# Properties predicted by machine learning for real and hypothetical materials (not calculations)

Tl₂Cr₂USe₆(112) surface (No. 12)
functional: ML-r²SCAN+rVV10
surface formation energy: 0.52 J m⁻²

NbCo₇(210) surface (No. 123)
functional: ML-DFT (r2SCAN)
surface formation energy: 2.56 J m⁻²